compound	symmetry	theory	predicted electronic band gap [eV]
C14H26Br2O12Zn	P-1	ML-r²SCAN+rVV10	3.38
α-BiLi	-	ML-r2SCAN	0.00
Se2MgAl3	P63/mmc	ML-r2SCAN	0.00
HfPNbAu	P4mm	ML-r2SCAN	0.00